ML-r2SCAN+rVV10 gives bilayer Ta2NiSe6 (remark: this method failed a lab check) a work of separation of 0.336 J/m².